Machine-learning estimates, not calculations

formula & symmetry & case & theory & migration barrier [eV] \\
\hline
orthorhombic nickel monosilicide & Pnma & migration of the F(Ni)–V(Ni) pair & ML-predicted r2SCAN & 1.86 \\